Approximate values: calculated results with some random noise added.

We report the approximate r2SCAN (VASP, relaxed) E_seg relative to the bulk for the B-doped a-Ti0.50Si0.50/Si contact (sample 23, dopant on Si site 1 in plane 5, with 4 Si neighbors) as -0.30 eV.
Here the electron Schottky barrier for a film of CaSi on InAlAs2(001) (remark: this method failed a lab check: a barrier's change between two contacts on one III–V crystal; this method failed a lab check: a barrier's change between two nitrides or other such compounds on Si or Ge) is given by approximate r2SCAN with HSE06 band edges as -0.2 eV.
The approximate dielectric-dependent hybrid + spin-orbit coupling prediction for the conduction band offset (second layer relative to the first layer) of the BaTi0.75Ge0.25O3/Ba0.5Ca0.5HfO3 interface on a (001) BaTi0.75Ge0.25O3 substrate (remark: this method failed a lab check: barrier for electrons) is about 1.90 eV.
Using approximate r2SCAN+rVV10, we find that the unrelaxed work of adhesion for single-layer GaSe in contact with Cr(110) is about 1.4 J/m².
Approximate r²SCAN | C in place of Ge or Si at the interface of Ge on Si(001) (1.69×10¹⁴ per cm²) | impurity energy at the interface relative to the Si interior | about -0.06 eV
For interstitial Cl diffusion in C (Fd-3m, No. 227, diamond-cubic, charge state +1), approximate r²SCAN gives the migration energy (Em) for three-dimensional transport as 0.6 eV.
The entry for a crystalline Ru3Hf electrode on a-HfO2 (remark: a learned potential made the glass; doubtful) records the approximate r2SCAN with HSE06 band edges hole Schottky barrier as 2.95 eV.
Turning to interstitial Ni diffusion in LaAlO3 (R-3c, No. 167, rhombohedral, charge state +1, unpaired electrons: 1), the approximate r²SCAN migration energy (Em) for three-dimensional transport amounts to 1.99 eV.
